Surrogate-model predictions

We ran ML-HSE06 on an empty B lattice site and an extra K atom between lattice sites side by side in h-BN (remark: shallow levels aren't counted) and found that its energy of the +1/0 transition above the valence band top is 0.17 eV.